To the reader: each result here is what a machine-learned model estimates the named functional would give, not a calculation or measurement. Some random noise has been added.

For the work of separation (relaxed, with the impurity staying on whichever surface gives the lower energy) for a layer of Nb(110) on a substrate of LiF(110) (rock salt type) with boron at a dose of 3.0e14 cm^-2 sandwiched between them (remark: this method failed a lab check: a work of adhesion's change between two substrates), the estimated r2SCAN+rVV10 value is 0.5 J/m2.
Estimated work of separation for La₂SiO₅(-101) (X1 oxyorthosilicate type) coated with TiAl(101), with 9.7e14 carbon atoms per square centimetre at the boundary (remark: this method failed a lab check: a work of adhesion's change between two substrates) (estimated r2SCAN+rVV10): about 1.1 J/m2.
For the relaxed work of adhesion of the Ni(111)/ZrO₂(100) (polar orthorhombic hafnia structure) interface after the addition of 9.1 boron atoms per square nanometre (remark: this method failed a lab check: a work of adhesion's change between two substrates), estimated r2SCAN+rVV10 yields about 2.0 J/m2.
For the work of separation (relaxed, with the impurity staying on whichever surface gives the lower energy) of Ag(111)/Mo-terminated Mo₂B(001) (CuAl2 type) with carbon impurities at 8.7e14 cm⁻² between film and substrate (remark: not checked against measurements), estimated r2SCAN yields 1.6 J/m2.
Based on estimated r2SCAN+rVV10, the relaxed work of separation for PdCoO₂(01-12) (delafossite type) coated with Sb(0001), with 13.3 atoms of carbon per square nanometre at the boundary (remark: this method has passed no lab check, and failed one on pairs that react) is estimated at 0.5 J/m2.
